# Approximate values from a learned model for possibly hypothetical materials

ML-r2SCAN+rVV10 with HSE06 band edges run on tetragonal Sn(101)/cubic AlP(110) interface (remark: this method failed a lab check) finished: electron barrier height = 0.84 eV
ML-r2SCAN on a learned potential's paths run on triclinic YMgZrTiN in P1, No. 1, N vacancy (V_{N}) diffusion, path: the easiest finished: migration energy = 2.45 eV
ML-r2SCAN, quasi-harmonic to first order run on cubic Ce3AlN in Pm-3m, No. 221 finished: average linear CTE at 300 K (r2SCAN) = 8.6 ×10⁻⁶ K⁻¹
ML-r2SCAN+rVV10 run on monoclinic CsAg3Se2 in C2/m, No. 12 finished: heat of formation = -0.52 eV atom⁻¹